ordered In2Te2.5S0.5 in C2/m
functional: ML-r2SCAN+rVV10
L* value: 69.7

calcium nickel telluride Ca2NiTe3 in P21/m
functional: ML-r2SCAN+rVV10
L* value: 59.1

intermetallic Rh2IrGa3 in Cm
functional: ML-r2SCAN
L* value: 75.6

praseodymium nickel boride PrNiB4 in I4/mmm
functional: ML-r2SCAN
L* value: 73.0

HfZnGa6 in P4/mmm
functional: ML-r2SCAN
L* value: 89.4

intermetallic Ti2AlIr5 in Amm2
functional: ML-r2SCAN
L* value: 80.3

barium platinum arsenide BaPtAs2 in Cmcm
functional: ML-r2SCAN
L* value: 71.8

intermetallic Ir5Sn7 in P-4n2
functional: ML-r2SCAN
L* value: 73.6